Note: every value here is a machine-learned estimate of the named method's result; none was calculated or measured. Some random noise has been added.

With exchange and correlation described by ML-estimated r2SCAN, the separation energy per unit area (after relaxation, impurity kept on the side that minimizes the energy) for an interface holding chlorine at 7.3 atoms per nm² between Cu(111) and tugarinovite-type MoO2(100) (remark: not checked against measurements) is about 0.4 J/m2.
Entry for the Nb(110)/BaO-ended cubic perovskite-type BaTiO3(001) boundary decorated with oxygen at 2.1 atoms per nm² (remark: this method failed a lab check: a work of adhesion's change between two substrates): ML-estimated r2SCAN+rVV10 interfacial work of separation (both surfaces relaxed, impurity retained by the one that binds it more strongly) = about 0.85 J/m2.
We report the ML-estimated r2SCAN+rVV10 work of adhesion (energy per area to part the interface into relaxed surfaces, leaving the impurity where the energy is lower) for HfO2(111) (baddeleyite type) coated with TiN(001), with 8.2 nitrogen atoms per square nanometre at the boundary (remark: this method failed a lab check: a work of adhesion's change between two substrates) as 0.2 J/m2.
The relaxed separation energy per unit area that ML-estimated r2SCAN assigns to an interface holding a sheet density of 8.4e14 boron atoms per cm² between Ag(001) and rock salt-type HfC(001) (remark: not checked against measurements) is 1.9 J/m2.
What does ML-estimated r2SCAN+rVV10 give for the relaxed work of separation of In(101) on aluminium diboride-type ScB2(10-11) with chlorine at a coverage of 1/3 ML where the two meet (remark: this method has passed no lab check, and failed one on pairs that react)? about 0.82 J/m2.
